# Predictions of a model fitted to DFT for materials that may not exist

Ga1 In2 Sr1 in Pmmn was studied in ML-r2SCAN, where its N(E_F) equals 0.347 per eV per atom.

Within ML-r2SCAN, Ni2Rb in I4/mmm is found to have a N(E_F) of 0.79 per eV per atom.